Predictions of a model fitted to DFT for real and hypothetical materials (not calculations).

amorphous Si10Se90 (at.%); an ML model of a learned potential; mass per unit volume 3.78 g/cm3
amorphous As52Te39S9; an ML model of a learned potential; mass per unit volume 4.99 g/cm3
amorphous Sc46As39Al10Ti5 oxynitride with 31% N; an ML model of a learned potential; mass per unit volume 4.04 g/cm3
amorphous Si0.73Al0.17Ti0.1O0.958N0.638; an ML model of a learned potential; mass per unit volume 2.77 g/cm3
amorphous Si0.77Al0.23O1.59N0.197; an ML model of a learned potential; mass per unit volume 2.41 g/cm3
amorphous (La2O3)0.449(SiO2)0.42(TiO2)0.13; an ML model of a learned potential; mass per unit volume 5.15 g/cm3
amorphous Si0.45Al0.32Sc0.23O1.011N0.476; an ML model of a learned potential; mass per unit volume 3.01 g/cm3
amorphous (SiO2)0.802(Sc2O3)0.09(Y2O3)0.084(Al2O3)0.024; an ML model of a learned potential; mass per unit volume 2.83 g/cm3
amorphous Si0.61Al0.39O1.161N0.429; an ML model of a learned potential; mass per unit volume 2.68 g/cm3
amorphous Si0.51Y0.27Al0.22O1.149N0.404; an ML model of a learned potential; mass per unit volume 3.49 g/cm3
amorphous Sb87Y13 oxynitride with 40% N; an ML model of a learned potential; mass per unit volume 5.19 g/cm3
amorphous Ge18Sb25S57; an ML model of a learned potential; mass per unit volume 3.65 g/cm3